Properties predicted by machine learning for known or invented materials (not calculations).

At the ML-r2SCAN+rVV10 level, a film of trigonal Ti2O(0001) on cubic ScF3(110) (remark: this method failed a lab check) shows a W_sep of 1.63 J m-2.